Fm-3m NiSi$_{2}$(111) deposited on R3m MoS$_{2}$(0001); ML-r²SCAN+rVV10 with HSE06 band edges (remark: this method failed a lab check); electron barrier height: 0.5 eV
Cmcm Nb$_{2}$B$_{3}$(010) deposited on Cmc2$_{1}$ BaZnF$_{4}$(010); ML-r²SCAN+rVV10 with HSE06 band edges (remark: this method failed a lab check); electron barrier height: 0.6 eV
Pnma Co$_{2}$Si(001) deposited on Ia-3 Gd$_{2}$O$_{3}$(110); ML-r²SCAN+rVV10 with HSE06 band edges (remark: this method failed a lab check; 4f levels left out); electron barrier height: 1.8 eV
Pm-3m NiAl(110) deposited on Imma Zn$_{2}$SnO$_{4}$(100) [spinel (110)]; ML-r²SCAN+rVV10 with HSE06 band edges (remark: this method failed a lab check); electron barrier height: 0.0 eV
Pnma SrNbO$_{3}$(100) deposited on F-43m ZnS(110); ML-r²SCAN+rVV10 with HSE06 band edges (remark: this method failed a lab check); electron barrier height: 0.8 eV
P-6m2 MoP(10-11) deposited on P6$_{3}$/m Ba$_{4}$Ta$_{2}$O$_{9}$(0001); ML-r²SCAN+rVV10 with HSE06 band edges (remark: this method failed a lab check); electron barrier height: 3.1 eV
P2$_{1}$3 CoSi(111) deposited on R-3m KNdTe$_{2}$(10-14); ML-r²SCAN+rVV10 with HSE06 band edges (remark: this method failed a lab check; 4f levels left out); electron barrier height: 0.7 eV
Fd-3m Ti$_{2}$C(110) deposited on C2/m SrBi$_{2}$O$_{4}$(100); ML-r²SCAN+rVV10 with HSE06 band edges (remark: this method failed a lab check); electron barrier height: 0.4 eV
I4/mmm In(110) deposited on Fm-3m LaN(100); ML-r²SCAN+rVV10 with HSE06 band edges (remark: this method failed a lab check); electron barrier height: -0.5 eV
Pm-3m LaCd(110) deposited on R-3m Bi$_{2}$Te$_{3}$(0001); ML-r²SCAN+rVV10 with HSE06 band edges (remark: this method failed a lab check); electron barrier height: -0.7 eV
P4/nmm Ta2Se(001) on Fm-3m AgBr(100); ML-r²SCAN+rVV10 with HSE06 band edges (remark: this method failed a lab check); electron barrier height: 0.5 eV
Fd-3m LiZn(111) deposited on P6$_{3}$mc AlN(10-10); ML-r²SCAN+rVV10 with HSE06 band edges (remark: this method failed a lab check); electron barrier height: 2.8 eV
I4/mcm Fe$_{2}$B(101) deposited on F-43m AlP(110); ML-r²SCAN+rVV10 with HSE06 band edges (remark: this method failed a lab check); electron barrier height: 0.7 eV
Fm-3m Ag(110) on I4122 CdAs2(100); ML-r²SCAN+rVV10 with HSE06 band edges (remark: this method failed a lab check); electron barrier height: 0.2 eV
P4/nmm CuMnAs(001) deposited on P6$_{3}$/mmc SrCuAs(0001); ML-r²SCAN+rVV10 with HSE06 band edges (remark: this method failed a lab check); electron barrier height: 0.8 eV
Pm-3m Ba$_{3}$SnO(100) deposited on P4/nmm AgLaOS(102); ML-r²SCAN+rVV10 with HSE06 band edges (remark: this method failed a lab check); electron barrier height: 0.4 eV
Pm-3n Nb$_{3}$Sn(110) deposited on P2$_{1}$/c HfO$_{2}$(10-1); ML-r²SCAN+rVV10 with HSE06 band edges (remark: this method failed a lab check); electron barrier height: 1.4 eV
P-6m2 MoP(10-11) deposited on Fm-3m Li$_{2}$O(111); ML-r²SCAN+rVV10 with HSE06 band edges (remark: this method failed a lab check); electron barrier height: 3.5 eV
P63/mmc Zr2InN(0001) on Fm-3m Li2Se(111); ML-r²SCAN+rVV10 with HSE06 band edges (remark: this method failed a lab check); electron barrier height: 0.5 eV
Pm-3m LuMg(110) deposited on F-43m CdTe(110); ML-r²SCAN+rVV10 with HSE06 band edges (remark: this method failed a lab check); electron barrier height: -0.1 eV
P6$_{3}$/mmc Cr$_{2}$AlC(0001) deposited on P-31m BaSb$_{2}$O$_{6}$(10-12); ML-r²SCAN+rVV10 with HSE06 band edges (remark: this method failed a lab check); electron barrier height: 0.5 eV
P6$_{3}$/mmc Ru(0001) deposited on P6$_{3}$/mmc GaSe(0001), lattice match 2; ML-r²SCAN+rVV10 with HSE06 band edges (remark: this method failed a lab check); electron barrier height: 0.5 eV
Pmmn CuTe(001) deposited on R-3 CaSnF$_{6}$(01-12); ML-r²SCAN+rVV10 with HSE06 band edges (remark: this method failed a lab check); electron barrier height: 1.4 eV
Cmcm Zr$_{3}$AlN(001) deposited on R-3c NaNO$_{3}$(0001); ML-r²SCAN+rVV10 with HSE06 band edges (remark: this method failed a lab check); electron barrier height: 0.9 eV
Fd-3m ZrW$_{2}$(100) deposited on R-3c LaAlO$_{3}$(10-14); ML-r²SCAN+rVV10 with HSE06 band edges (remark: this method failed a lab check); electron barrier height: 1.1 eV
P4$_{2}$/mnm RuO$_{2}$(110) deposited on R-3c LaAlO$_{3}$(10-14); ML-r²SCAN+rVV10 with HSE06 band edges (remark: this method failed a lab check); electron barrier height: 2.9 eV
Fm-3m Pt(100) deposited on P-4m2 InGaP$_{2}$(112) [zincblende (110)]; ML-r²SCAN+rVV10 with HSE06 band edges (remark: this method failed a lab check); electron barrier height: 0.8 eV
P6/mmm LaZn$_{5}$(0001) deposited on I-42d AgGaTe$_{2}$(101); ML-r²SCAN+rVV10 with HSE06 band edges (remark: this method failed a lab check); electron barrier height: 0.4 eV
P6$_{3}$/mmc Re(0001) deposited on Pnma AlO$_{2}$H(100); ML-r²SCAN+rVV10 with HSE06 band edges (remark: this method failed a lab check); electron barrier height: 3.2 eV
Fd-3m YRh2(110) on I4/m XeIF7(112); ML-r²SCAN+rVV10 with HSE06 band edges (remark: this method failed a lab check); electron barrier height: 1.1 eV
Fm-3m Cu(100) on P63mc PbI2(0001) [4H polytype]; ML-r²SCAN+rVV10 with HSE06 band edges (remark: this method failed a lab check); electron barrier height: -0.4 eV
Pm-3m NiAl(110) deposited on F-43m SiGe(110); ML-r²SCAN+rVV10 with HSE06 band edges (remark: this method failed a lab check); electron barrier height: 0.6 eV